Crystal  Symmetry  Theory  Electronic permittivity
ordered MgI1.5Br0.5  C2/m  ML-r2SCAN and r2SCAN+rVV10  3.76